Surrogate-model predictions:

According to ML-r2SCAN meta-GGA, the a-SiO$_2$/a-HfO$_2$ heterostructure with a ternary oxide interlayer of 50 cation% B and 50 cation% Ra (remark: a learned potential made the glass; this method failed a lab check; the HfO2 is largely crystalline) has a threshold voltage shift ΔV$_{th}$ of -0.931 V.
According to ML-r2SCAN meta-GGA, Rb4Ga4Sn12Ge7 (P-43n) (temperature: 300) has a directionally averaged lattice thermal conductivity κ$_l$ at 300 K for a monoisotopic composition (Peierls–Boltzmann equation, r2SCAN) of 1.44 W/mK.
At the ML-r2SCAN meta-GGA level, the (001) surface of Pr$_5$Zr$_{10}$Si$_{10}$C$_3$ (Cmmm) shows a surface energy γ of 1.46 J m-2.
At the ML-r²SCAN+U level, Ca$_3$STi$_3$O$_{12}$ (P1) shows a valence-band hole effective mass of 8.0 m0.
According to ML-r²SCAN+rVV10, Cs$_4$La$_3$Cu$_3$Te$_3$S$_7$ (P2$_1$/c) (remark: without LO-TO splitting) has a top zone-centre optical mode of 344 cm^-1.
According to ML-r2SCAN meta-GGA, a-(Y$_2$O$_3$)$_{0.386}$(P$_2$O$_5$)$_{0.193}$(Nb$_2$O$_5$)$_{0.175}$(SiO$_2$)$_{0.246}$ (remark: a learned potential made the glass) has a DC dielectric constant of 13.1.
According to ML-r²SCAN with HSE06 band edges, the interface between Nb$_3$Sb and AlSb(110) (remark: this method failed a lab check) has an n-type Schottky barrier of 0.94 eV.
At the ML-r2SCAN meta-GGA level, Li$_2$CaTe$_2$ (P-3m1) shows a valence-band hole effective mass of 0.63 m0.